Machine-learning estimates, not calculations

monoclinic HfO2, Ba on Hf's site next to Mo on Hf's site by ML-HSE06 => neutral complex dissociation energy 4.01 eV